Properties predicted by machine learning for known or invented materials

## W (110) deposited on MgB-ended MgB2 (10−14) (aluminium diboride type)
ML-r2SCAN+rVV10 results
remark: this method failed a lab check
work of separation (WoS): 3.60 J/m^2

## Sb (0001) deposited on InTaO4 (−111) (wolframite type)
ML-r2SCAN+rVV10 results
remark: this method failed a lab check
work of separation (WoS): 0.39 J/m^2

## Pt (001) deposited on NbN (110) (rock salt type)
ML-r2SCAN+rVV10 results
remark: this method failed a lab check
work of separation (WoS): 4.09 J/m^2

## Cu(111) on Sr-ended SrHfO3(010) (orthorhombic perovskite structure)
ML-r2SCAN+rVV10 results
remark: this method failed a lab check
work of separation (WoS): 0.93 J/m^2

## Re (0001) deposited on Nb-ended Nb2AlC (0001) (211 MAX type)
ML-r2SCAN+rVV10 results
remark: this method failed a lab check
work of separation (WoS): 5.61 J/m^2

## Cd (0001) deposited on Ti-ended Ti2SnC (0001) (211 MAX type)
ML-r2SCAN+rVV10 results
remark: this method failed a lab check
work of separation (WoS): 2.96 J/m^2

## Cu3Au (111) deposited on LiCl (110) (rock salt type)
ML-r2SCAN+rVV10 results
remark: this method failed a lab check
work of separation (WoS): 0.52 J/m^2

## Pt3Sn (111) deposited on B-ended ZrB2 (0001) (aluminium diboride type)
ML-r2SCAN+rVV10 results
remark: this method failed a lab check
work of separation (WoS): 3.70 J/m^2

## Mg (0001) deposited on Ca-ended CaTiO3 (010) (orthorhombic perovskite type)
ML-r2SCAN+rVV10 results
remark: this method failed a lab check
work of separation (WoS): 0.83 J/m^2

## Bi (0001) deposited on VB (101) (CrB type)
ML-r2SCAN+rVV10 results
remark: this method failed a lab check
work of separation (WoS): 1.39 J/m^2

## Re(0001) on GaN(11−20) (wurtzite structure)
ML-r2SCAN+rVV10 results
remark: this method failed a lab check
work of separation (WoS): 2.41 J/m^2

## Cd(0001) on NiSi(011) (MnP structure)
ML-r2SCAN+rVV10 results
remark: this method failed a lab check
work of separation (WoS): 1.57 J/m^2